Estimates, from a fitted model

# ML-estimated Vickers hardness [GPa]; ML-estimated shear modulus μ [GPa]
SrCeCuS3 2.57 30.3
Cr5SiB2 (I4/mcm) 15.4 157
AuSnTe (C2/c) 2.39 24.1
GaBiS 0.90 15.8
Rh0.94Co0.06 1.26 145
Nb2AsB0.04C0.96 (P63/mmc) 5.8 124
Y5CuPb3 2.94 34.0
Nb0.99Rh0.01 0.99 34.8